RbAgBr2 [Cmcm, orthorhombic]; ML-r²SCAN and r²SCAN+rVV10; highest polar longitudinal frequency: 161 cm-1
TlAsS2 [P-1, triclinic]; ML-r²SCAN+rVV10 and r²SCAN; highest polar longitudinal frequency: 396 cm-1
AgTlGeS4 [I-4, tetragonal]; ML-r²SCAN and r²SCAN+rVV10; highest polar longitudinal frequency: 396 cm-1
Y3InS6 [Cmc21, orthorhombic]; ML-DFT-r2SCAN; highest polar longitudinal frequency: 374 cm-1
GdTaO4 [C2/c, monoclinic]; ML-DFT-r2SCAN; highest polar longitudinal frequency: 816 cm-1
NdSbO4 [P21/c]; ML-DFT-r2SCAN; highest polar longitudinal frequency: 767 cm-1
CaZr2ZnO6 [Amm2, orthorhombic]; ML-DFT-r2SCAN; highest polar longitudinal frequency: 760 cm-1
Bi2MgPtO6 [P21/c, monoclinic]; ML-DFT-r2SCAN; highest polar longitudinal frequency: 644 cm-1
Al6Si5 [R-3c, rhombohedral]; ML-DFT-r2SCAN; highest polar longitudinal frequency: 437 cm-1
Cs3MoReO8 [C2/c]; ML-DFT-r2SCAN; highest polar longitudinal frequency: 966 cm-1
Tb3CuSnS7 [P63, hexagonal]; ML-DFT-r2SCAN; highest polar longitudinal frequency: 396 cm-1
Bi4MgTe7 [P-3m1, trigonal]; ML-r²SCAN+rVV10 and r²SCAN; highest polar longitudinal frequency: 224 cm-1
CsRbSrCaI6 [P63/mmc]; ML-r²SCAN and r²SCAN+rVV10; highest polar longitudinal frequency: 210 cm-1
ordered SnSe0.75S1.25 [P3m1, trigonal]; ML-r²SCAN and r²SCAN+rVV10; highest polar longitudinal frequency: 336 cm-1
BiNb7O19 [P321, trigonal]; ML-DFT-r2SCAN; highest polar longitudinal frequency: 921 cm-1
K12Na6FeSn3As11 [R3m, rhombohedral]; ML-r²SCAN and r²SCAN+rVV10; highest polar longitudinal frequency: 249 cm-1
CsK3Sc4O8 [P63/mmc]; ML-DFT-r2SCAN; highest polar longitudinal frequency: 633 cm-1
YNbO4 [F222, orthorhombic]; ML-DFT-r2SCAN; highest polar longitudinal frequency: 859 cm-1
Ba2RaSr6Sb6 [P1]; ML-r²SCAN and r²SCAN+rVV10; highest polar longitudinal frequency: 155 cm-1
CsAlSeS [Cc, monoclinic]; ML-r²SCAN+rVV10 and r²SCAN; highest polar longitudinal frequency: 492 cm-1
K4FeTe3 [Cc]; ML-DFT-r2SCAN; highest polar longitudinal frequency: 209 cm-1
La(HPtO2)3 [R3m, rhombohedral]; ML-DFT-r2SCAN; highest polar longitudinal frequency: 2628 cm-1
CuMg3(CO3)4 [C2, monoclinic]; ML-r²SCAN and HSE06; highest polar longitudinal frequency: 1675 cm-1
CsPrSe2 [R-3m, rhombohedral]; ML-r²SCAN and r²SCAN+rVV10; highest polar longitudinal frequency: 193 cm-1